Estimates, from a fitted model

# ML-estimated enthalpy of formation [eV/atom]; ML-estimated Debye temperature [K]; ML-estimated Young's modulus [GPa]
Cd2O6 = -0.53 315 74
Tl3PtBr5 = -0.74 109 20
KCe3Ru2S8 = -1.58 257 70
Sn2Cu = -0.05 231 80
Y6S0.03Se0.97O12 = -3.37 497 190
Ag3VF8 = -1.99 196 28
CoBr3 = -0.59 147 23
YBrO = -3.31 261 66
Ca6Mn2Ge3O16 = -2.65 500 150
Sm2Zn = -0.25 200 57
B50Cd23 = 0.10 571 230
Fe2O = -0.80 356 120
K3Al2Tl3O6 = -1.94 240 52
Hf5Pt3 = -0.92 190 140
CdMn3O4 = -1.82 427 130
Lu2MgFe2Au = -0.35 234 110
CsH3SO5 = -1.51 218 19
CeC = -0.47 286 100
MoSeO5 = -1.46 301 56
CaLi4SO6 = -2.48 549 90
TlAs4F13 = -2.17 194 22
AgBSN = -0.22 207 32
Sb1.17Ag0.83 = 0.02 164 48
Na2O7Se2 = -1.23 307 43
TiBi2 = -0.27 205 100
MgTeO4 = -1.88 574 220
LaAu2Pb2 = -0.52 143 58
Pr2Zr3GaSi10C2 = -0.58 485 200
ZnN = 0.10 447 170
tetragonal Ti0.822Ge0.2203Si0.0517As0.906 (P4/mmm) = -0.81 403 170
Ni5Sb3 = -0.28 298 140
KCoI3 = -0.86 119 17